Estimated by a model fitted to DFT

## α-quartz SiO2, complex of a Mg_Si substitution and substitutional Zn on the Si sublattice
estimated HSE06 results
remark: shallow levels aren't counted
transition level above valence band (-2/-3): 4.51 eV

## 4H-SiC, Sr at a site normally held by C paired with As on the C sublattice at nearest-neighbour distance
ML-estimated HSE06 results
remark: shallow levels aren't counted
thermodynamic charge transition level (+3/+2) from the valence band: 0.6 eV

## polar orthorhombic HfO2, complex of B on the Hf site and Lu in place of one Hf atom
ML-predicted HSE06 results
remark: shallow levels aren't counted
-2/-3 level relative to the VBM: 5.54 eV

## β-Ga2O3, F at an interstitial site in the first coordination shell of a single Ti atom replacing Ga
estimated HSE06 results
remark: shallow levels aren't counted
thermodynamic 0/-1 level above the valence band: 4.05 eV

## wurtzite GaN in P63mc, Zn on the Ga site beside W substituting for Ga
ML-predicted HSE06 results
remark: shallow levels aren't counted
+2/+1 level, VBM-referenced: 1.66 eV

## HfZrO4 in Pc, Ta_Hf-Zn_Zr complex, an ordered alloy
ML-estimated HSE06 results
remark: shallow levels aren't counted
+1/0 charge-state transition energy above the VBM: 0.94 eV

## monoclinic ZrO2, single I atom replacing O next to a single O vacancy
surrogate HSE06 results
remark: shallow levels aren't counted
ε(+5/+3) above the valence band maximum: 0.37 eV

## α-Al2O3, first-neighbour pair formed by C at a site normally held by Al and Lu occupying one Al site
ML-estimated HSE06 results
remark: shallow levels aren't counted
+2/+1 level, VBM-referenced: 0.75 eV

## bixbyite Y2O3, Mo on Y's site next to W on Y's site
ML-predicted HSE06 results
remark: shallow levels aren't counted
0/-1 level relative to the VBM: 4.8 eV